Machine-learned estimates follow: all values approximate what the named method would give, and none is a calculation or measurement. Some random noise has been added.

The estimated HSE06 functional places the neutral binding energy (referenced to the two isolated neutral defects, positive if pairing is favoured) for Mo at a site normally held by Zn as a nearest neighbour of Sr occupying one Zn site in zinc-blende ZnSe at 0.9 eV.
Density functional theory with estimated HSE06 puts the defect-pair binding energy (all species neutral, positive for attraction) for Si on the Sc sublattice with the Sc monovacancy as its nearest neighbour in bixbyite Sc2O3 at about 4.84 eV.
For the defect formed when an empty N lattice site captures a single Sc interstitial in Si3N4 (P63/m), the complex binding energy (sum of the two neutral formation energies minus that of the neutral pair) expected from estimated HSE06 is about 2.36 eV.
The pair dissociation energy (energy needed to split the neutral pair into isolated neutral defects) that estimated HSE06 assigns to an interstitial Hf atom and an extra Co atom between lattice sites side by side in θ-Al2O3 is about 2.26 eV.
The table lists the estimated HSE06 binding energy (neutral pair relative to its separate neutral parts, positive if bound) for an extra Li atom between lattice sites directly beside the Al interstitial in SiO2 (P3221) as about 0.4 eV.
The short answer is that the estimated HSE06 complex binding energy (sum of the two neutral formation energies minus that of the neutral pair) for Mg at a site normally held by Zn with the W-on-Zn substitution as its nearest neighbour in zinc-blende ZnTe is 0.23 eV.
Within the estimated HSE06 approximation, the pair stabilization energy (energy saved by combining two neutral defects into a neutral complex) for a defect pair in HfSiO4 with the Ta interstitial next to Sb on the Si sublattice takes the value 2.33 eV.
